Estimated by a model fitted to DFT

hexagonal gallium mononitride, lithium–selenium complex (Li_Ga–Se_N) by ML-predicted HSE06 => binding energy (positive if they attract) (Li_Ga(-1) + Se_N(+1) → Li_Ga–Se_N(0)) 1.43 eV